Predictions of a model fitted to DFT (not first-principles results):

ML-r2SCAN run on Co3Al5 (Cmmm), (010) surface finished: electron work function = 4.50 eV
ML-r2SCAN run on ThO2 (Pbcn) finished: αV/3 at 300 K = 7.3 ×10⁻⁶ K⁻¹
ML-r²SCAN+rVV10 run on CuPd(110)/LaInO3(010) (orthorhombic perovskite type) stack (remark: this method failed a lab check) finished: interfacial work of separation = 2.03 J/m²
ML-r²SCAN+rVV10 run on Pnma IrGe(001) on F-43m AlSb(100) (remark: this method failed a lab check) finished: interfacial work of separation = 1.97 J/m²
ML-r2SCAN run on LiScSnTe4 (F-43m) finished: estimated energy gap = 0.00 eV
ML-r²SCAN+rVV10 run on (110) CuCrS2 surface (Pna21) finished: electron work function = 5.54 eV
ML-r2SCAN run on BaSi2Se5 (I-42d) finished: modulus of rigidity (G) = 14.0 GPa
ML-r²SCAN+rVV10 run on La(111)/PtSi(111) (MnP type) stack (remark: this method failed a lab check) finished: interfacial work of separation = 3.28 J/m²